ML-HSE06 gives Sr2Au3P (P-3m1) an estimated bandgap energy of 0.0 eV.
ML-DD-RSH-CAM gives the Te vacancy in PbSrTe2O7 (Ama2, #40) (remark: further charges may be stable) a (1+/0) thermodynamic transition level above the valence band edge of 1.7 eV.